These calculated values have been blurred a little, so none is exact.

According to approximate r2SCAN with HSE06 band edges, the electron injection barrier for VIr/H-terminated diamond (110) (remark: this method failed its lab check) equals about 4.51 eV.
In this work, the band offset shift (Al0.25Ga0.75N − GaN) for Mn incorporated on Al or Ga sites at the Al0.25Ga0.75N/GaN(0001) heterojunction interface (2.85×10¹⁴ atoms/cm²) at the approximate HSE06 hybrid DFT level is 0.11 eV.
In the case of Mg substituting for Al, Ga or In at the In0.5Al0.5As/In0.5Ga0.5As(001) interface (1.44×10¹⁴ atoms/cm²), the energy on the Ga site in the fourth atomic layer of In0.5Ga0.5As relative to the main interface site from approximate r2SCAN meta-GGA is about 0.00 eV.
Checked the approximate r2SCAN with HSE06 band edges hole injection barrier for Re2P/ZnO (10-10) (remark: this method failed its lab check) and got about 2.51 eV.
Approximate r2SCAN+rVV10 W_sep for cubic GaN (110) grown on HfS2 (0001): about 0.11 J/m^2.
In the case of a β-Al0.25Ga1.75O3/β-In0.25Ga1.75O3 heterostructure (substrate: β-Ga2O3(010)) (remark: this method failed a lab check: barrier for holes), the barrier height for holes going from β-Al0.25Ga1.75O3 to β-In0.25Ga1.75O3 from approximate dielectric-dependent hybrid + spin-orbit coupling is -0.1 eV.
Using approximate r2SCAN meta-GGA, we find that the ΔG_seg at grain boundaries for Zn in Rh at 450 K is -0.09 eV.
[approximate r2SCAN meta-GGA] The segregation energy from bulk Si for S substituting for Ge or Si at the Si0.5Ge0.5/Si(001) heterointerface (0.84×10¹⁴ atoms/cm²) (remark: the alloy is an ordered stand-in) is 0.02 eV.
Density functional theory with approximate HSE06 hybrid DFT puts the binding energy of the complex for neutral defects (positive = bound) for a defect pair of silicon replacing zirconium and carbon replacing oxygen in monoclinic zirconia (P21/c) at 1.78 eV.
For reference, the approximate HSE06 + spin-orbit coupling n-SBH change for P_Si at the a-Ti0.50Si0.50/Si contact (plane 5, site 1, 4 Si neighbours, sample 11) is about -0.5 eV.
At the approximate r2SCAN meta-GGA level, the upper bound on the migration barrier in the (1 0 0) plane for interstitial iron diffusion in θ-alumina (charge state +3, unpaired electrons: 5) is 1.06 eV.
Method: approximate HSE06 + spin-orbit coupling; property: barrier height for electrons going from Zn0.3125Cd0.5Mg0.1875S to Zn0.8125Cd0.1875Se; structure: a Zn0.3125Cd0.5Mg0.1875S/Zn0.8125Cd0.1875Se heterostructure (substrate: Zn0.8125Cd0.1875Se(001)); value: about -0.13 eV.
Question: For C on O's site next to Ca on Hf's site in monoclinic HfO2 (P21/c), what is the minimum energy found with respect to the nearest pair for charge -4 and defect–defect distance 4.36 Å in approximate r2SCAN meta-GGA? Answer: about -0.89 eV.
